Estimates, from a fitted model

# ML-estimated modulus of compression [GPa]
Ag6C2GeO9: 70
Sc0.0754Fe0.8676O: 161
Ag3Cd2P5S12: 29.6
PrFeAsO0.9F0.1 (P4/nmm): 94
BaN2Ti: 104
Mo3Se8 (R-3): 39.3
Tl1.5Cd0.5Mn2O7: 195
Al12Se: 73
Al9Ir3Na2: 114
Zn(BrO3)2: 20.8
CoEuSe3: 57
CaH9Mn: 35.7
CuS4W: 31.2
ReOs2Cl11: 14.8
Hg0.9Sn0.1Se: 48.0
CsGaGe2S6: 24.5
Gd3Ag4P4: 82
Ba2GeO4: 74
Y0.88Zr0.12: 43.6
B4Mo (Pnnm): 254
Hf6Al2Rh (P-62m): 121
W0.96Mo0.04N: 394
Ni2FeO4: 173
Ba0.92Ni4Sn1.6Sb10.4: 77